* tetragonal SnO2 (100) covered by rhombohedral InSe (0001): ML-r2SCAN+rVV10 with HSE06 band edges ΔEv (InSe relative to SnO2) 3.05 eV